{"compound": "SbON", "space_group": "P21/c, no. 14", "system": "calculated at 300 K", "method": "ML-DFT-r2SCAN", "four-phonon percentage of the total scattering rate of heat-carrying phonons": 5.3}
{"compound": "LiMg30AlO32", "space_group": "P4/mmm", "system": "at 300 K", "method": "ML-DFT-r2SCAN", "lattice contribution to the thermal diffusivity [mm²/s]": 9}
{"compound": "TeO2", "space_group": "Fdd2", "system": "N on O's site, in the growth that favours it most", "method": "ML-r²SCAN with HSE06 band edges", "remark": "further charges may be stable", "formation energy in the +1 charge state with the Fermi level at the valence band maximum [eV]": 2.7}
{"compound": "Hg7In2Te8", "space_group": "I4/mmm, no. 139", "method": "ML-r²SCAN+rVV10", "estimated energy gap including spin-orbit interaction [eV]": 0.0}
{"compound": "C18H16N2Br2S2", "space_group": "P-1, no. 2", "method": "ML-r²SCAN+rVV10 shifted to the HSE06 gap", "limiting efficiency of a 0.5-micrometre-thick solar cell based on the direct absorption spectrum [%]": 0}
{"compound": "Mo2Ba5O10", "space_group": "Cc, no. 9", "method": "ML-r²SCAN+U", "Debye sound velocity v_D [km s⁻¹]": 2.6}
{"compound": "RhNi2Al", "space_group": "I4/mmm", "method": "ML-DFT-r2SCAN", "net magnetization [Bohr magnetons per atom]": 0.33}
{"compound": "Au3Ga3Al6Y2Sr4", "space_group": "C2/m, no. 12", "method": "ML-DFT-r2SCAN", "density of states at the Fermi energy including spin-orbit interaction [per eV per atom]": 0.42}
{"compound": "VSeO4F", "space_group": "P-1, no. 2", "method": "ML-r²SCAN+U", "bulk modulus (K) [GPa]": 30}
{"compound": "ReSbO6", "space_group": "R-3", "method": "ML-r²SCAN shifted to the HSE06 gap + SOC", "estimated energy difference ΔE (absorption onset minus band gap) [eV]": 0.23}
{"compound": "Mg2SrBaSb2O", "space_group": "I4mm, no. 107", "method": "ML-r²SCAN+rVV10 and r²SCAN", "electron effective mass including polaronic renormalisation [mₑ]": 0.26}
{"compound": "InCrMo", "space_group": "P3m1, no. 156", "method": "ML-DFT-r2SCAN", "root-mean-square Fermi velocity [×10⁵ m/s]": 2.9}
{"compound": "IrRh6Nb2", "space_group": "Fmmm, no. 69", "method": "ML-DFT-r2SCAN", "reflectivity (550 nm) [%]": 65}
{"compound": "cubic CdS(100) covered by hexagonal BaNiO3(11-20)", "method": "ML-r²SCAN+rVV10", "interface dipole [eV]": -0.8}
{"compound": "Ca16TiCu7TeN7", "space_group": "Amm2", "method": "ML-DFT-r2SCAN", "reflectivity (450 nm) [%]": 34}
{"compound": "MnZr2Sc", "space_group": "C2/m, no. 12", "method": "ML-DFT-r2SCAN", "unscreened free-carrier plasma energy ħω_p [eV]": 2.3}